Properties predicted by machine learning for materials that may not exist

ML-DFT (r2SCAN) run on Sc2Pt (I4/mmm) finished: average linear thermal expansion coefficient at 300 K = 11.3 ppm/K
ML-hybrid DFT (HSE06) run on Nd6MoO12 (R-3) finished: high-frequency dielectric constant ε∞ = 4.30
ML-DFT (r2SCAN) run on Zr3Mg (Imm2) finished: intrinsic resistivity at 300 K = 64 uOhm cm
ML-r²SCAN+rVV10 run on CdY2S4 (I-4), (100) slab finished: E_vac − E_VBM = 6.24 eV